Properties predicted by machine learning for materials that may not exist:

At the ML-r2SCAN+U level, ScLu3Te4O14 in P-1 shows a gap slope with pressure of -51 meV/GPa.

At the ML-r²SCAN level, Dy2CdS4 in Pnma (remark: 4f levels left out) shows a gap slope with pressure of -27 meV/GPa.

According to ML-r²SCAN, BeZnSn2As4 in I-42m has a gap slope with pressure of 50 meV/GPa.

According to ML-r2SCAN+rVV10, SrCuScSe3 in P2_1/m has a gap slope with pressure of -16 meV/GPa.

At the ML-r²SCAN level, VFeGe2O7 in C2/m shows a gap slope with pressure of -9 meV/GPa.

At the ML-r2SCAN+rVV10 level, MgMnTe2 in R3m shows a gap slope with pressure of -50 meV/GPa.

According to ML-r²SCAN, LiCoTcRuF11 in P-1 has a gap slope with pressure of -11 meV/GPa.

According to ML-r²SCAN, Ba3Sr2MgSn6O18 in C2/c has a gap slope with pressure of 62 meV/GPa.

At the ML-r2SCAN+rVV10 level, LaScSe3 in Pnma shows a gap slope with pressure of -24 meV/GPa.

According to ML-r²SCAN, BaRh(SO4)2 in P-1 has a gap slope with pressure of 0 meV/GPa.

At the ML-r2SCAN+U+rVV10 level, Cs3RbFe4I3Cl9 in P-1 shows a gap slope with pressure of -37 meV/GPa.

At the ML-r2SCAN+rVV10 level, C4H5AgO2 in P2_1/c shows a gap slope with pressure of -70 meV/GPa.

At the ML-r2SCAN+rVV10 level, (As2H6)(HPO3F)2 in C2/c shows a gap slope with pressure of -59 meV/GPa.

According to ML-r²SCAN, Li2PrGaS4O16 in C2/m (remark: 4f levels left out) has a gap slope with pressure of 69 meV/GPa.

At the ML-r2SCAN+rVV10 level, CsTi2Se3S5 in P212121 shows a gap slope with pressure of -36 meV/GPa.